Properties predicted by machine learning for known or invented materials (not simulated directly).

| Compound | Space group | Functional | Interband contribution to ε2 at 5 eV |
|---|---|---|---|
| Zr2Zn3 | Imma | ML-r2SCAN meta-GGA | 9.9 |
| BaCaGaSbN | P2₁/m, #11 | ML-r²SCAN+rVV10 | 7.12 |
| Ba₂RhZn | Amm2, #38 | ML-r2SCAN meta-GGA | 2.79 |
| La₂Pd₅B | I4mm, #107 | ML-r2SCAN meta-GGA | 8.7 |
| Mn5Fe5Ge3Bi2 | R3m | ML-r2SCAN meta-GGA | 9.2 |
| Mn₄Mo₃W₃Au₂ | P3̄1m, #162 | ML-r2SCAN meta-GGA | 12.5 |
| Ca₄Be₅Cu₂Ir₄Au | Immm, #71 | ML-r2SCAN meta-GGA | 4.60 |
| RbCa₂O | Cmme, #67 | ML-r²SCAN+rVV10 | 1.09 |
| Si₃LaAu₄ | Im3̄m, #229 | ML-r2SCAN meta-GGA | 6.77 |
| Sc₄Ag₂ZnGa | P4/nmm, #129 | ML-r2SCAN meta-GGA | 7.32 |
| Ra₄NaYbTe₅ | P3m1, #156 | ML-r²SCAN+rVV10 | 6.39 |
| ScCa3Zr2 | C2/m | ML-r2SCAN meta-GGA | 3.34 |
| Ti2Nb3MoC6 | C2/m | ML-r2SCAN meta-GGA | 13.0 |
| Sc₂Pd₂Al | Immm, #71 | ML-r2SCAN meta-GGA | 8.25 |
| BaPt₂Al | Pmmn, #59 | ML-r2SCAN meta-GGA | 4.71 |
| Mo₃Al₄Ge₂ | C2, #5 | ML-r2SCAN meta-GGA | 19.3 |
| Y₄CTeS₂ | P2/m, #10 | ML-r2SCAN meta-GGA | 7.25 |
| ScRu₃Ir₄ | P4/mmm, #123 | ML-r2SCAN meta-GGA | 9.0 |
| YCrPt3RhO5 | P4/nmm | ML-r2SCAN meta-GGA | 4.70 |
| Al₄Ir₃Rh₃ | I4̄3m, #217 | ML-r2SCAN meta-GGA | 7.25 |
| YAuAg | P1̄, #2 | ML-r2SCAN meta-GGA | 7.28 |
| BaPd2Ag | P4/mmm | ML-r2SCAN meta-GGA | 5.68 |
| EuAu2S | Pm | ML-r2SCAN meta-GGA | 6.64 |
| NbFe₁₂Co₃Be₃₂ | I4̄m2, #119 | ML-r2SCAN meta-GGA | 8.46 |
| ZrPdSb2 | P4/nmm | ML-r2SCAN meta-GGA | 9.1 |
| AgZn4 | I4/mmm | ML-r2SCAN meta-GGA | 2.05 |
| Hf₆Mo₅Mg | Immm, #71 | ML-r2SCAN meta-GGA | 11.8 |
| Ga3SnIr6Au2 | Pmmn | ML-r2SCAN meta-GGA | 8.35 |
| Pd₃PtAs | Ia3̄, #206 | ML-r2SCAN meta-GGA | 6.46 |
| Ba₂In₂BiSb | P6̄m2, #187 | ML-r²SCAN+rVV10 | 6.15 |
| Sr₃Zn₄Al₂ | P6̄m2, #187 | ML-r2SCAN meta-GGA | 4.24 |
| CaZr₇ | Fm3̄m, #225 | ML-r2SCAN meta-GGA | 6.03 |